* Ti6Mn6Al9Ni5 (R-3m), (01-18)-oriented surface: ML-r2SCAN work function 4.28 eV
* I41/amd ScPO4(110) on Fd-3m Si(110), fit 3: ML-r²SCAN+rVV10 with HSE06 band edges valence offset (film less substrate) -4.56 eV
* GdScTe3 (Pnma): ML-r²SCAN+rVV10 formation energy -1.53 eV/atom
* CaPdAl3 (I4mm): ML-r2SCAN shear modulus 32.4 GPa
* Y2Fe3BiS6 (I4/mcm): ML-r2SCAN bulk modulus 66 GPa
* BaNb2V2O11 (Cm): ML-r2SCAN electron effective mass 1.28 m_e
* Al2SnO4Br2 (Pnma), at 300 K: ML-r2SCAN isotopically pure lattice thermal conductivity 4.9 W/(m K)
* Amm2 BaTiO3(010) on Fm-3m ZrO2(111): ML-r²SCAN+rVV10 with HSE06 band edges valence offset (film less substrate) -0.29 eV
* RbNaGeSeS2 (C2/m): ML-HSE06 predicted band gap 2.91 eV
* carbon (110) (diamond structure)/zirconium (0001) interface: ML-r²SCAN+rVV10 (remark: this method failed a lab check) work of separation 5.60 J/m²
* α-Co2Si (100) deposited on α-Ti2Se (010), lattice match 3: ML-r²SCAN+rVV10 (remark: this method failed a lab check) work of separation 4.30 J/m²
* Pt2Ga3/aluminum antimonide (001) interface: ML-r²SCAN with HSE06 band edges (remark: this method failed a lab check) electron barrier 0.96 eV
* Y3Ir4B4C3 (I4/mmm): ML-r2SCAN predicted band gap 0.00 eV
* Ba2InGa7O14 (Amm2), neutral Ba vacancy, Ba-rich: ML-r2SCAN formation energy 10.73 eV
* Ca3Al2Hf3O12 (Ia-3d), Al_Hf defect: ML-r²SCAN with HSE06 band edges (remark: further charges may be stable) transition level above valence band (0/-1) 1.42 eV
* amorphous Ni63Ca15Cu13Ti9: ML-r2SCAN (remark: a learned potential made the glass) formation energy -0.06 eV/atom